Surrogate-model predictions

{"compound": "Ama2 Sr2SnS4(100) grown on P2_1/m HfSe3(10-1)", "method": "ML-estimated r2SCAN+rVV10", "work of separation [J/m²]": 0.45}
{"compound": "Fm-3m LaTe(100) on Cmcm Pd3S(111)", "method": "ML-estimated r2SCAN+rVV10", "work of separation [J/m²]": 2.37}
{"compound": "Li(110) on LiTaO3(11−20) (lithium niobate structure)", "method": "ML-estimated r2SCAN+rVV10", "remark": "this method failed a lab check: a work of adhesion's change between two substrates", "work of separation [J/m²]": 1.6}
{"compound": "Pnma SrRuO3(010) on P63/mmc Ti(10-10)", "method": "ML-estimated r2SCAN+rVV10", "work of separation [J/m²]": 6.62}